Estimates for ideal, clean interfaces

Ni(001) on CaTiO3(100) (orthorhombic perovskite structure) / surrogate r²SCAN+rVV10 (remark: this method failed a lab check: a work of adhesion's change between two substrates) / work of separation 1.51 J/m2
film of Li3Sb (111) [Fm-3m] on RbTbS2 (10-14) [R-3m] / surrogate r²SCAN+rVV10 / work of separation 0.75 J/m2
film of Sb2TeSe2 (0001) [R3m] on Cr2O3 (0001) [R-3c] / surrogate r²SCAN+rVV10 / work of separation 0.48 J/m2
P63/mmc Ti(10-10) on P-6m2 ZrTe(11-20) / surrogate r²SCAN+rVV10 / work of separation 2.71 J/m2